# Surrogate-model predictions (not simulated directly)

Q: What does ML-r2SCAN with HSE06's shift give for amorphous Pb oxide (remark: a learned potential made the glass; this method failed a lab check)?
A: The predicted Tauc bandgap Eg is 2.6 eV.

Q: What does ML-hybrid DFT (HSE06) give for the (210) surface of Ca2Al2O5 (P212121) (from the bulk band edges)?
A: The ionisation energy is 6.6 eV.

Q: What does ML-DFT (r2SCAN) give for Sr3YFe2Co4 (Immm)?
A: The direction-averaged coefficient of linear thermal expansion (CLTE) at 300 K is 13 ppm/K.

Q: What does ML-r2SCAN+rVV10 give for a-Te₀.₅₉S₀.₁₈Ag₀.₁₃Si₀.₁ (remark: a learned potential made the glass)?
A: The density is 5.3 g/cm3.

Q: What does ML-DFT (r2SCAN) give for P2 S7 U1 (Fddd)?
A: The clamped-ion permittivity ε∞ computed with the r2SCAN functional is 5.2.

Task: estimate the ML-DFT (r2SCAN) result for Ir2O3F (Amm2).
Answer: formation energy -0.9 eV/atom

Q: What does ML-DFT (r2SCAN) give for Ge1 Ir2 Ni10 Sc1 (C2/m)?
A: The rigidity modulus is 88 GPa.

Task: estimate the ML-DFT (r2SCAN) result for KGa2Fe2Co2 (R-3m) (remark: without LO-TO splitting).
Answer: ω_max(Γ) 296 cm⁻¹

Q: What does ML-r2SCAN+rVV10 give for amorphous aluminum silicon boron oxynitride (Al₀.₆₃Si₀.₃₂B₀.₀₅O₁.₅₃₉N₀.₀₈₁) (remark: a learned potential made the glass)?
A: The density is 2.8 g/cm3.

Task: estimate the ML-r2SCAN+U result for Ce2 Ge2 Ni2 O15 Se2 (P1̄) (at 300 K).
Answer: phonon thermal conductivity of the isotopically pure crystal 4 W/mK

Q: What does ML-DFT (r2SCAN) give for Al23 Ge2 In2 Pd4 Sr3 (P4/nmm)?
A: The plasma frequency is 3.9 eV.

Q: What does ML-DFT (r2SCAN) give for Ca2 Co1 Ir1 O6 (P2₁/c) (at 300 K)?
A: The phonon thermal conductivity of the isotopically pure crystal is 5 W/mK.

Q: What does ML-r2SCAN+rVV10 give for Zr (0001) bonded to Mo₂N (100) (remark: this method failed a lab check)?
A: The work of separation W_sep is 4.3 J m-2.

Task: estimate the ML-DFT (r2SCAN) result for one aluminum and one tin atom with their lattice sites swapped in Al6 O11 Sn1 (C2/m) (charge: 0).
Answer: energy cost of swapping two nearby atoms 0.4 eV

Task: estimate the ML-r2SCAN+rVV10 result for monolayer GeSe on Ag(111).
Answer: Wad (unrelaxed) 0.9 J m-2

Task: estimate the ML-DFT (r2SCAN) result for La5In2Si (Pbam).
Answer: incompressibility 43 GPa

Q: What does ML-r2SCAN+U give for Hf and Co on each other's sites in HfCoScO5 (P-1) (charge: 0)?
A: The energy cost of swapping two nearby atoms is 1.0 eV.

Q: What does ML-r2SCAN+rVV10 with HSE06 band edges give for the ZrSiS–single-layer PtS₂ interface (remark: this method failed a lab check)?
A: The Ec − EF at the interface is 0.7 eV.

Task: estimate the ML-DFT (r2SCAN) result for Ni10Ge2As2O19 (I41/amd).
Answer: effective hole mass 6 m_e

Task: estimate the ML-r2SCAN+rVV10 with HSE06 band edges result for the HfN (100)–single-layer α-In₂Se₃ (tetrahedral In down) interface (remark: this method failed a lab check).
Answer: Ec − EF at the interface 0.0 eV

Task: estimate the ML-r2SCAN+rVV10 with HSE06 band edges result for orthorhombic SrSnO₃ (010)/cubic GeTe (111).
Answer: Ev(SrSnO₃) - Ev(GeTe) -3.3 eV

Q: What does ML-DFT (r2SCAN) give for Mo7 V5 (C2/m)?
A: The rigidity modulus is 87 GPa.

Q: What does ML-DFT (r2SCAN) give for Au2 Ni1 O4 (I4₁/a)?
A: The rigidity modulus is 50 GPa.

Q: What does an ML model of the study of a defect (r2SCAN+rVV10, against HSE06's band edges) give for a Li-for-Zn substitution (Li_{Zn}) in P2 S6 Zn2 (R3̄) (remark: further charges may be stable)?
A: The defect formation energy E_f (EF at midgap, most favorable chemical potentials) is -0.6 eV.

Q: What does ML-DFT (r2SCAN) give for Mn1 Pd8 (101) (I4/mmm)?
A: The electron work function is 4.7 eV.

Q: What does ML-r2SCAN+rVV10 with HSE06 band edges give for a fcc Ag (111)/tetragonal Ca₄Sb₂O (001) Schottky contact (remark: this method failed a lab check)?
A: The Ec − EF at the interface is 0.4 eV.

Q: What does ML-r2SCAN+rVV10 with HSE06 band edges give for a Fe-for-Sn substitution (Fe_{Sn}) in ordered Mg₀.₅Hg₀.₅SnAs₂ (I4̄) (in the growth that favours it most) (remark: further charges may be stable)?
A: The formation energy for EF in the middle of the band gap is 1.7 eV.

Task: estimate the ML-DFT (r2SCAN) result for columbite-type NiNb₂O₆ (131) (from the bulk band edges).
Answer: ionisation energy 7.5 eV

Q: What does an ML model of a learned potential give for a-Se₀.₈₉As₀.₀₇Si₀.₀₄?
A: The density is 4.0 g/cm3.

Q: What does ML-r2SCAN+rVV10 give for monolayer SnS on Ti3C2Cl2?
A: The Wad (unrelaxed) is 0.3 J m-2.

Task: estimate the ML-DFT (r2SCAN) result for a-Al₀.₅₆Si₀.₃₈Ti₀.₀₆O₁.₇₂ (remark: a learned potential made the glass).
Answer: ΔEf -3.0 eV/atom

Q: What does ML-r2SCAN+rVV10 with HSE06 band edges give for a hexagonal Zr (101̄1)/monoclinic Sc₂Si₂O₇ (110) Schottky contact (remark: this method failed a lab check)?
A: The Ec − EF at the interface is 1.1 eV.